{"compound": "ML antimonene/TaN (110)", "method": "ML-r2SCAN+rVV10 with HSE06 band edges", "remark": "this method failed a lab check", "n-type Schottky barrier height [eV]": 0.89}
{"compound": "cubic Ir", "space_group": "Fm-3m, no. 225", "system": "dilute Nb solute", "method": "ML-DFT (r2SCAN)", "enthalpy of dissolution of the solute from its elemental form [eV]": -2.17}
{"compound": "trigonal Cu3Mg6CdAl2Te12", "space_group": "P-3m1, no. 164", "system": "neutral V_Mg center, Mg-rich", "method": "ML-DFT (r2SCAN)", "formation enthalpy [eV]": 2.30}
{"compound": "amorphous Te0.7Ta0.3O2.15", "method": "ML-r2SCAN+rVV10", "remark": "a learned potential made the glass", "energy of formation from the elements [eV/atom]": -1.73}
{"compound": "amorphous Hf71As29 oxide", "method": "ML-r2SCAN with HSE06's shift", "remark": "a learned potential made the glass; this method failed a lab check", "predicted optical band gap (Tauc) [eV]": 5.10}
{"compound": "monoclinic VO2F", "space_group": "Cc, no. 9", "method": "ML-hybrid DFT (HSE06)", "clamped-ion dielectric permittivity ε(∞)": 4.31}
{"compound": "SiO2 with an AgY metal gate", "method": "ML-DFT (r2SCAN)", "remark": "a learned potential made the glass; this method failed a lab check", "effective metal work function [eV]": 3.27}
{"compound": "cubic Y8Zr12Al12IrRu", "space_group": "Im-3m, no. 229", "method": "ML-DFT (r2SCAN)", "ωp [eV]": 2.04}